Estimates for ideal, clean interfaces

* trigonal NiTe₂(0001)/hexagonal Zr₅Ge₃(10-10) stack: ML-r²SCAN+rVV10 work of separation W_sep 2.42 J m-2
* Fd-3m Bi2Ru2O7(100) on Pm-3n W(110): ML-r²SCAN+rVV10 work of separation W_sep 4.27 J m-2
* Pm-3n V3Ge(111) on P-3m1 AgScSe2(10-10): ML-r²SCAN+rVV10 (remark: this method failed a lab check: work of separation) work of separation W_sep 2.46 J m-2
* I4/mmm Pr2O2Te(101) on P42/mmc PtS(112): ML-r²SCAN+rVV10 work of separation W_sep 1.05 J m-2
* hexagonal Nb₄AlC₃(0001)/cubic TaC(100) stack: ML-r²SCAN+rVV10 work of separation W_sep 3.58 J m-2
* cubic ErSb(100)/cubic SmRh(111) stack: ML-r²SCAN+rVV10 work of separation W_sep 2.08 J m-2
* Fd-3m YPt2(110) on F-43m SiGe(110): ML-r²SCAN+rVV10 (remark: this method failed a lab check: work of separation) work of separation W_sep 2.69 J m-2
* tetragonal Hf₂Ge(112)/orthorhombic Ag₃Sn(100) stack: ML-r²SCAN+rVV10 work of separation W_sep 2.62 J m-2
* Pm-3m SrZrO3(110) on Imma BaPbO3(100): ML-r²SCAN+rVV10 work of separation W_sep 2.95 J m-2
* Pnma Ni3B(010) on P63/mmc Hf2S(0001): ML-r²SCAN+rVV10 work of separation W_sep 5.21 J m-2
* Pm-3m TbHg(100) on I4/mmm Ca2ZnN2(001): ML-r²SCAN+rVV10 (remark: this method failed a lab check: work of separation) work of separation W_sep 2.38 J m-2
* tetragonal MoSi₂(101)/hexagonal SrAs(10-10) stack: ML-r²SCAN+rVV10 (remark: this method failed a lab check: work of separation) work of separation W_sep 1.88 J m-2
* Pnma LaScO3(100) on Pnma CaZrO3(100): ML-r²SCAN+rVV10 work of separation W_sep 3.06 J m-2
* cubic Ir₂P(100)/orthorhombic InSbS₃(001) stack: ML-r²SCAN+rVV10 (remark: this method failed a lab check: work of separation) work of separation W_sep 2.29 J m-2
* cubic ThRh₃(111)/hexagonal Pd₂Si(0001) stack: ML-r²SCAN+rVV10 work of separation W_sep 3.41 J m-2
* cubic HfRu(100)/monoclinic Co₂Al₉(001) stack: ML-r²SCAN+rVV10 work of separation W_sep 5.79 J m-2